Calculated results with some random noise added

Q: What does approximate HSE give for Be on Ga's site next to P on N's site in wurtzite GaN (space group P63mc) (remark: Be_Ga–P_N can rearrange into a lower defect)?
A: The (+1/0) defect level above the top of the valence band is 0.33 eV.

Q: What does approximate HSE give for Cl on O's site next to F on O's site in alpha-Al2O3 (space group R-3c)?
A: The (+2/0) defect level above the top of the valence band is 7.05 eV.

Q: What does approximate HSE give for N on O's site next to a vacancy of O in MgO (space group Fm-3m) (remark: N_O–v_O(+5) may not be converged)?
A: The (+5/+2) defect level above the top of the valence band is -0.01 eV.

Task: estimate the approximate HSE result for Ca on Al's site next to Ca on Al's site in wurtzite AlN (space group P63mc).
Answer: (-1/-2) defect level above the top of the valence band 2.38 eV

Q: What does approximate HSE give for Ga on Zr's site next to Hf on Zr's site in monoclinic ZrO2 (space group P21/c)?
A: The (0/-1) defect level above the top of the valence band is 1.01 eV.

Q: What does approximate HSE give for Al on Si's site next to interstitial C in 4H-SiC (space group P63mc)?
A: The (+1/0) defect level above the top of the valence band is 1.89 eV.

Task: estimate the approximate HSE result for Al on Ga's site next to S on O's site in β-Ga2O3 (space group C2/m) (remark: the host may rearrange around Al_Ga–S_O(+4)).
Answer: (+4/+2) defect level above the top of the valence band 0.97 eV

Q: What does approximate HSE give for P on a lattice site neighboring N on a lattice site in cubic diamond (carbon)?
A: The (+2/+1) defect level above the top of the valence band is 1.94 eV.